Estimates, from a fitted model

For each compound: ML-estimated thermal conductivity [W/(cm K)]; ML-estimated bulk modulus K [GPa]
CeNb4Sb12 is 0.0215, 93
Mn₂AsTlSe₄ is 0.0086, 29.4
PrCuBiS is 0.110, 78
cesium hydrosulfide is 0.0104, 14.0
BaMg<sub>2</sub>As<sub>2</sub> is 0.0495, 44.8
ScIn<sub>0.99</sub>As<sub>0.01</sub>S<sub>2</sub> is 0.0174, 50
SnS0.5O0.5 is 0.0211, 32.8
Ga<sub>1.19</sub>Yb<sub>0.81</sub>Si<sub>2</sub>O<sub>7</sub> is 0.0500, 156
Al<sub>3</sub>NiAg<sub>3</sub>CO<sub>9</sub> is 0.0135, 112
RbBaF<sub>3</sub> is 0.0189, 38.0
Ba<sub>5</sub>Al<sub>2</sub>Sb<sub>6</sub> is 0.0092, 33.4
Sc12As3PbSe13 is 0.0177, 61
ErB₃Pb₄O₁₀ is 0.0121, 63
SrP2Sn is 0.0288, 49.0
CaV<sub>1.94</sub>P<sub>0.06</sub>O<sub>8</sub> is 0.0253, 34.3
CuP<sub>3</sub> is 0.064, 80
NiCl is 0.131, 32.4
Ca<sub>1.004</sub>Mg<sub>0.8347</sub>Ti<sub>0.1473</sub>Fe<sub>0.011</sub>Mn<sub>0.003</sub>C<sub>2</sub>O<sub>6</sub> is 0.052, 96
ScAgSeO is 0.0148, 85
GaGeTe3 (P-3) is 0.0102, 34.6
Cd<sub>2</sub>TeS is 0.0293, 52
BGeS<sub>3</sub> is 0.0361, 31.4
Sr<sub>4</sub>LaIn<sub>3</sub>O<sub>10</sub> is 0.0156, 110
Tl<sub>3</sub>PS<sub>3</sub> is 0.00451, 21.0